ML estimates

[ML-r2SCAN+rVV10] C4Cl14Br2Ta2O (space group C2/c): estimated minimum direct band gap = 2.87 eV
[ML-HSE06+SOC] Al0.5Ga0.5Sb/In0.625Al0.375As on Zn0.5625Mg0.4375Se(001): estimated bandgap of Al0.5Ga0.5Sb = 0.74 eV